{"compound": "In4Ga2Hg3S12", "space_group": "Fd-3m", "method": "ML-GW (G0W0@r²SCAN)", "estimated bandgap [eV]": 1.37}
{"compound": "NbNa7Pb2O7", "space_group": "P2_1/c", "method": "ML-DFT-r2SCAN", "valence-band hole effective mass [m₀]": 2.22}
{"compound": "AgInZrSe3", "space_group": "P2_1/m", "method": "ML-r²SCAN+rVV10", "estimated bandgap [eV]": 0.47}
{"compound": "MnPtSn", "space_group": "F-43m", "system": "(111) slab", "method": "ML-DFT-r2SCAN", "specific surface energy [J/m²]": 1.10}